| Compound | Functional | Remark | Young's modulus [GPa] |
|---|---|---|---|
| amorphous zirconium-tellurium-sulfur (19 at.% Zr, 41 at.% Te and 40 at.% S) | ML-r²SCAN+rVV10 | a learned potential made the glass | 26 |